Estimates, from a fitted model

Columns: ML-estimated elastic constant C11 [GPa]; ML-estimated thermal conductivity [W/(m K)]; ML-estimated Young's modulus E [GPa]; ML-estimated CTE [10⁻⁶/K]
silver hydride | 80 3.47 52 25
GaMn2.4Co0.1 | 160 8.7 163 17
Rh0.82Ga0.18 | 340 38.3 290 9
RuPdCo | 330 44.8 252 11
Sm2Si9NiGe2 | 180 13.1 152 10
rubidium silver bismuth chloride | 43 0.433 23.1 24
Al2Mg3Ge3O12 | 270 4.30 216 6.7
SrMg0.5Nb0.5O3 (No. 221) | 270 4.10 219 10
CoI3 | 26 1.08 21.3 29
Fe0.83Ni0.17 | 200 72 181 11
CaTlF3 | 90 1.38 62 21
Li0.8Gd0.2 | 23 17.2 15.8 32
HfNaCl5 | 28 1.00 18.7 26
Co0.1Mo0.9 | 420 25.1 306 7.4
MnTaV (Im-3m) | 310 21.2 216 7.8
Zr0.98Sc0.02O1.9615 | 370 6.3 241 7.7
Ag2Fe7Nb6 | 270 10.5 202 10
Rb0.94K0.06CdF3 | 110 2.77 64 14
Zn0.74Fe0.18Ni0.08Co0.2Al1.8O4 | 280 6.8 248 7.4
RbCdLiBr4 | 22 0.58 15.5 32
NiLuCo (No. 225) | 180 14.8 135 12
Ag0.9Ge0.1 | 130 63 73 21
Fe0.79Ni0.21 | 170 68 164 10
Sn0.97Sb0.03 | 69 27.8 51 18
SeF6 | 9 1.47 10.6 35
Zr0.5Ti0.5C0.87 | 440 32.7 397 7.5
Ga4Al3Sb7 (No. 216) | 90 16.0 78 5.8
TlGaO2 | 120 2.64 72 10
TaN0.2318C0.6953 | 690 45.5 483 7.4
CrIr0.1Co0.9Pt | 300 16.3 265 12
Nd0.14Ho0.86 | 71 8.9 59 11